Machine-learning estimates, not calculations

Crystal	System	Functional	Binding energy of the complex ((Cuᵢ-Liᵢ)⁺² formed from Cuᵢ⁺¹ + Liᵢ⁺¹, positive = bound) [eV]
4H-silicon carbide	Cuᵢ–Liᵢ center	surrogate hybrid DFT (HSE06)	0